Estimates for ideal, clean interfaces

{"compound": "La2O2S (01-11) [P-3m1] on a Si (110) [Fd-3m] substrate", "method": "estimated r2SCAN+rVV10", "ideal work of separation [J/m2]": 1.51}
{"compound": "LaRu2 (111) [Fd-3m] on a Ta (110) [Im-3m] substrate", "method": "estimated r2SCAN+rVV10", "ideal work of separation [J/m2]": 3.14}